Estimated by a model fitted to DFT

With estimated r2SCAN+rVV10, we obtain for NbAs (103) (I4₁md) on top of Pt (100) (Fm3̄m) a work of separation (WoS) of 3.55 J/m2.

With estimated r2SCAN+rVV10, we obtain for Pm-3n Mo3Si(100) on Pnma Sr2Si(100) (remark: this method failed a lab check: work of separation) a work of separation (WoS) of 1.94 J/m2.

With estimated r2SCAN+rVV10, we obtain for LiTl (110) (Pm3̄m) on top of Nb₆C₅ (111̄) (C2/m) a work of separation (WoS) of 2.02 J/m2.

With estimated r2SCAN+rVV10, we obtain for GeO₂ (100) (P4₂/mnm) on top of CdSnAs₂ (110) (I4̄2d) a work of separation (WoS) of 0.69 J/m2.